MgNiAl4O8 in R3m, No. 160 | ML-r2SCAN+U and HSE06 | static ε_r 8.7
LiAgCl2 in C2221 | ML-r2SCAN+D4 | static ε_r 7.0
aluminium orthovanadate (AlVO4) in P2_1/c, No. 14 | ML-r2SCAN | static ε_r 8.9
Zn2SiS4 in C222_1, No. 20 | ML-r2SCAN | static ε_r 8.2
GaCe3N5 in P4/ncc, No. 130 | ML-r2SCANh | static ε_r 45.5
CdCu7Hg16F48 in Cm, No. 8 | ML-r2SCAN and r2SCAN+rVV10 | static ε_r 10.1
K3NaPa2Se6 in C2/m, No. 12 | ML-r2SCAN and r2SCAN+rVV10 | static ε_r 10.7
Cs2PdSe8S8 in P4/mmm, No. 123 | ML-r2SCAN and r2SCAN+rVV10 | static ε_r 6.8
CuCo2O4 in P21/c | ML-r2SCAN+U and HSE06 | static ε_r 11.3
cupric sulfate (CuSO4) in P-1, No. 2 | ML-r2SCAN | static ε_r 6.8
ZnBSe2 in Pna21 | ML-HSE06 | static ε_r 8.7
C16H17N3O2 in P-1, No. 2 | ML-r2SCAN | static ε_r 4.07